These calculated values have been blurred a little, so none is exact.

Applied to Na on Cu's site next to interstitial H in Cu2O (Pn-3m), approximate DFT-HSE06 gives the binding energy (positive if they attract) (between neutral defects) as 0.0 eV.
Within approximate DFT-HSE06, the binding energy (positive if they attract) (Fermi level at mid-gap) for C replacing O adjacent to Ga replacing Si in alpha-quartz SiO2 (remark: C_O–Ga_Si(+1) has rearranged away from the named sites; C_O–Ga_Si can rearrange into a lower defect) comes to about 0.4 eV.
Next is P in place of N at the interface of In0.25Ga0.75N on GaN(0001) (2.85×10¹⁴ per cm²), where approximate DFT-HSE06 puts the shift of the band offsets (In0.25Ga0.75N less GaN) at -0.14 eV.
Density functional theory with approximate r²SCAN+rVV10 puts the unrelaxed work of separation for V(110)/1L-GaTe at about 1.49 J/m².
The value we adopt for the approximate DFT-r2SCAN transition level above valence band (+2/+1) of a La vacancy defect adjacent to an O vacancy defect in rhombohedral LaAlO3 (R-3c) is -0.4 eV.
We consider η′-Cu6Sn5(100) on tetragonal InGaP2(100) [zincblende (110)] (remark: this method failed a lab check: a barrier's change between two metals on one substrate), for which the approximate r²SCAN+rVV10 with HSE06 band edges hole barrier is 1.3 eV.
